Estimated by a model fitted to DFT

Calculations on In on Hf's site next to interstitial vanadium (V, which isn't a vacancy) in monoclinic HfO2 (P21/c) with ML-HSE yield a binding energy (positive if they attract) (In_Hf(-1) + vanadium_i(+3) → In_Hf–vanadium_i(+2)) of 1.12 eV.

Calculations on the C_Al-C_i associate in alpha-Al2O3 (R-3c, no. 167) with ML-estimated HSE (remark: shallow levels aren't counted) yield a transition level above valence band (+2/+1) of 2.67 eV.

Calculations on interstitial F next to interstitial F in C (Fd-3m) with surrogate HSE yield a binding energy (positive if they attract) (between neutral defects) of 0.4 eV.

With surrogate HSE, we obtain for Ca on B's site next to Sn on B's site in BN (F-43m) a binding energy (positive if they attract) (between neutral defects) of 4.96 eV.

With estimated HSE, we obtain for a defect pair of gallium substituting for carbon and vanadium substituting for silicon in 4H-SiC (remark: shallow levels aren't counted) a transition level above valence band (0/-1) of 2 eV.

With ML-r²SCAN, we obtain for Ar migration by the interstitial mechanism in ZnO (P63mc) (wurtzite, charge 0) a migration barrier of 0.75 eV.

Calculations on Ta migration by the interstitial mechanism in YOF (R-3m) (rhombohedral, charge +1) with surrogate r²SCAN yield a migration barrier of 1.68 eV.

With ML-estimated HSE, we obtain for the C_i-Li_i associate in α-quartz SiO2 (P3_221, no. 154) a binding energy (positive if they attract) (C_i(0) + Li_i(+1) → C_i–Li_i(+1)) of 0.49 eV.